cesium hexabromobismuthate(III) (space group P2_1/c)
functional: ML-DFT-HSE06
predicted band gap: 4.3 eV

P2Te (space group C2/m)
functional: ML-DFT-HSE06
predicted band gap: 0.0 eV

CaLaNiZn (space group Imm2)
functional: ML-DFT-r2SCAN
formation energy: -0.2 eV/atom

amorphous Cu46Ba44Zr10 oxide
functional: ML-DFT-r2SCAN
remark: a learned potential made the glass
static dielectric constant: 15